ML estimates for real and hypothetical materials (not simulated directly)

formula	space group	functional	mean sound speed [km/s]
orthorhombic MoBi	Pnma, orthorhombic	ML-r2SCAN	1.78
triclinic CaAuF$_5$	P$\bar{1}$, triclinic	ML-r2SCAN	1.93
tetragonal La$_2$Cu$_3$	I4/mmm, tetragonal	ML-r2SCAN	1.67
orthorhombic HgTlSb	Pnma, orthorhombic	ML-r2SCAN+rVV10	1.160
monoclinic Y$_2$GaRh	P2$_1$/m, monoclinic	ML-r2SCAN	2.01
orthorhombic ScCo$_2$CAs	Cmcm, orthorhombic	ML-r2SCAN	3.66
orthorhombic Ho$_2$TiCo$_2$SnRh$_3$	Fdd2, orthorhombic	ML-r2SCAN	2.50
monoclinic Mo$_3$Mg$_2$Si$_4$	C2, monoclinic	ML-r2SCAN	4.96